According to an ML model of a dielectric-dependent hybrid + SOC, the LaScO3/Ca0.5Pb0.5SnO3 interface grown on Ba0.5Sr0.5Sn0.5Ge0.5O3(001) (remark: this method failed a lab check) has a band offset VBM(LaScO3) − VBM(Ca0.5Pb0.5SnO3) of -0.7 eV.

According to ML-r2SCAN+U, Pr2CuO4 (space group I4/mmm) has a shear modulus of 68 GPa.

According to ML-DFT (r2SCAN), HfCoIrGa (space group F-43m) has a B_0 of 200 GPa.

According to an ML model of a dielectric-dependent hybrid + SOC, the SrZrO3/KTa0.75Nb0.25O3 interface grown on K0.5Ag0.5TaO3(001) (remark: this method failed a lab check) has a band offset VBM(SrZrO3) − VBM(KTa0.75Nb0.25O3) of -0.3 eV.

According to ML-hybrid DFT (HSE06), RbBiF4 (space group Ama2) has an estimated bandgap of 6.1 eV.

According to ML-RPBE, the (110) face of Bi-La compound Bi4La4 (space group C2/c) has a RPBE adsorption energy of H of 0.3 eV.

According to ML-r2SCAN with HSE06 band edges, a V_Li center in lithium calcium tin oxide Li2CaSnO4 (space group I-42m) (remark: further charges may be stable) has an acceptor ionization energy (0/−) of 1.3 eV.

At the ML-DFT (r2SCAN) level, ReSbSiO8 (space group C2221) shows a κ_L (avg., isotopically pure, 300 K, r2SCAN-BTE) of 3.0 W/mK.

At the ML-r2SCAN+rVV10 level, bilayer RuI3 (remark: this method failed a lab check) shows an interfacial work of separation of 0.25 J m⁻².

At the ML-DFT (r2SCAN) level, the (110) face of praseodymium magnesium silicide PrMgSi2 (space group I41/amd) shows a surface energy σ of 1.0 J m⁻².

According to ML-r2SCAN with HSE06 band edges, a Zr3Ga2/Ga2AsSb (001) stack (remark: this method failed a lab check) has a Schottky barrier height for electrons of 0.1 eV.

At the ML-DFT (r2SCAN) level, the platinum zinc boride Pt6Zn2B (space group Fm-3m) shows a formation energy of -0.4 eV atom⁻¹.